According to ML-r²SCAN+rVV10, triclinic C<sub>28</sub>H<sub>28</sub>CuN<sub>2</sub>O<sub>8</sub> (P-1, triclinic) has a splitting between the top valence band and the next same-spin band of 0.464 eV. At the ML-r²SCAN level, tetragonal NaIrGa<sub>6</sub> (P4/mmm, tetragonal) shows a K/G of 2.80. According to ML-r²SCAN shifted to the HSE06 gap, WHg2F8 (I422) has a refractive index at 589 nm for light polarized along c of 1.80. At the ML-r²SCAN level, orthorhombic MgCdHfO<sub>4</sub> (Imma, orthorhombic) shows a phonon free energy F<sub>ph</sub>(50 K) of 62.0 meV per atom. According to ML-r²SCAN, tetragonal K<sub>8</sub>Pt<sub>3</sub>Au<sub>8</sub> (P4<sub>2</sub>/mbc, tetragonal) has a cell volume per atom of 27.2 Å³ per atom. At the ML-r²SCAN+rVV10 with HSE06 band edges level, a cubic Ca<sub>3</sub>BiN(110)/cubic HfO<sub>2</sub>(110) heterostructure, coincidence cell 2 shows a conduction band lineup (Ca<sub>3</sub>BiN measured from HfO<sub>2</sub>) of -0.51 eV. According to ML-r²SCAN, monoclinic CuGa<sub>11</sub>Sn (C2/m, monoclinic) has an E<sub>form</sub> (SOC) of 0.14 eV per atom. According to ML-r²SCAN, SrLaGa8Co6Ni6 (P-6m2) has a cohesive energy of 4.12 eV per atom. According to ML-r²SCAN, tetragonal InGeSbO<sub>6</sub> (P4<sub>2</sub>nm, tetragonal) has a hole eff. mass (c direction) of 2.06 m0. According to ML-r²SCAN with spin–orbit coupling, cubic silver chromate (Ag<sub>2</sub>CrO<sub>4</sub>) (Fd-3m, cubic) has a coefficient α of the linear-in-k spin splitting in the conduction band of 0.0000 eV Å. At the ML-r²SCAN+rVV10 level, rhombohedral Re<sub>2</sub>As<sub>4</sub>O<sub>13</sub> (R3m, rhombohedral) shows a predicted minimum direct band gap with spin-orbit coupling of 2.63 eV. According to ML-r²SCAN, orthorhombic Sc<sub>2</sub>NF<sub>3</sub> (Pbcn, orthorhombic) (at a temperature of 300 K) has a lattice thermal conductivity along [001] of 7.1 W/(m K).